ML estimates for real and hypothetical materials (not first-principles results):

| Compound | Space group | Theory | Remark | Result |
|---|---|---|---|---|
| nickel aluminum phosphide Ni14AlP | P4/mmm | ML-hybrid DFT (HSE06) | - | estimated band gap 0.00 eV |
| a-Ga21Ge21Si35Se23 (at.%) | - | ML-r2SCAN+rVV10 | a learned potential made the glass | formation energy -0.09 eV/atom |